Rough figures, taken from calculations and perturbed at random

formula  symmetry  system  method  remark  result
4H-SiC  P63mc  Cl on C's site next to a vacancy of Si  approximate HSE  v_Si can rearrange into a lower defect  binding energy (positive if they attract) (Cl_C(+1) + v_Si(-1) → Cl_C–v_Si(0)) 6.54 eV
monoclinic HfO2  P21/c  Si on Hf's site next to interstitial Cu  approximate HSE  some electrons of Si_Hf(-2) may be the host's own  binding energy (positive if they attract) (Fermi level at the conduction band's bottom) 0.56 eV
β-Ga₂O₃  -  (Gaᵢ–S_O) defect complex  approximate HSE  -  binding energy (positive if they attract) (S_O(0) + Ga_i(+1) → S_O–Ga_i(+1)) 0.57 eV
baddeleyite (ZrO₂)  -  (Ta_Zr–N_O) defect complex  approximate HSE  -  binding energy (positive if they attract) (N_O(+2) + Ta_Zr(+1) → N_O–Ta_Zr(+3)) -0.01 eV
Si  -  (Fᵢ–Au_Si) defect complex  approximate HSE  -  binding energy (positive if they attract) (Au_Si(+1) + F_i(+1) → Au_Si–F_i(+2)) 0.79 eV